{"compound": "SnNi₄Lu", "space_group": "F4̄3m, #216", "method": "ML-DFT-r2SCAN", "imaginary part of the interband dielectric function at 1 eV": 36.9}
{"compound": "Pt₄PdBi₄Ni₂Fe₅", "space_group": "C2, #5", "method": "ML-DFT-r2SCAN", "imaginary part of the interband dielectric function at 1 eV": 36.3}
{"compound": "Zr4Mn3Ir", "space_group": "Pmmm", "method": "ML-DFT-r2SCAN", "imaginary part of the interband dielectric function at 1 eV": 34.9}
{"compound": "Pd4BiAs3", "space_group": "Pmmm", "method": "ML-r2SCAN+rVV10", "imaginary part of the interband dielectric function at 1 eV": 47.3}
{"compound": "ZnPt₄", "space_group": "I4/mmm, #139", "method": "ML-DFT-r2SCAN", "imaginary part of the interband dielectric function at 1 eV": 51.4}
{"compound": "GaPdAl", "space_group": "P21/m", "method": "ML-DFT-r2SCAN", "imaginary part of the interband dielectric function at 1 eV": 31.9}
{"compound": "Zn₂RhSr₂", "space_group": "C2/m, #12", "method": "ML-DFT-r2SCAN", "imaginary part of the interband dielectric function at 1 eV": 28.1}
{"compound": "CuLiSb", "space_group": "F4̄3m, #216", "method": "ML-DFT-r2SCAN", "imaginary part of the interband dielectric function at 1 eV": 4.92}